The numbers that follow are not calculations or measurements: all are machine-learned estimates of what the specified method would give. Some random noise has been added.

For the defect binding energy (pair and separate parts all uncharged, positive means bound) of monoclinic ZrO2 containing Ca substituting for Zr and the Zn_i defect as nearest neighbours, ML-HSE06 yields 5.59 eV.
ML-HSE06 predicts the association energy (energy released on pairing, with all species neutral) for the nearest-neighbour configuration of an extra Hf atom between lattice sites and the Sr-on-Ge substitution in GeO2 (P42/mnm) to be 5.80 eV.
ML-HSE06 puts the pairwise binding energy for a single N atom replacing As directly beside Au occupying one Ga site in InGaAs2 (P-4m2) (remark: all defects neutral) at 0.3 eV.
Result for the nearest-neighbour pair of an extra Ti atom on the monolayer and an adsorbed S atom in monolayer MoSe2, ML-HSE06 level, defect-pair binding energy (all species neutral, positive for attraction): 3.11 eV.
